crystal & symmetry & method & refractive index at 589 nm (across c) \\
\hline
Ba2MnGe2O7 & P-421m & ML-r²SCAN+U shifted to the HSE06 gap & 1.8 \\